Estimates, from a fitted model

Columns: ML-estimated energy gap [eV]; ML-estimated modulus of elasticity [GPa]
Na2FeSe2O8: 2.5 65
V2SeI2O11: 2.4 62
B4GeSe7: 2.3 53
V2Cd0.32Pb3.68Se6O21 (Fdd2, No. 43): 3.2 53
P2S3: 3.1 27.0
ZnBa2TeO6: 3.7 149
BiOCl0.62Br0.38: 3.0 66
CuIr0.85Pt1.15Se4: 0.44 79